Estimates from a network trained on simulations for real and hypothetical materials:

| Formula | Method | Remark | Work of interfacial separation per unit area [J/m²] |
|---|---|---|---|
| Sn-ended Ti₂SnC(0001) (211 MAX structure)–Au(001) interface | ML-r2SCAN+rVV10 | this method failed a lab check | 2.19 |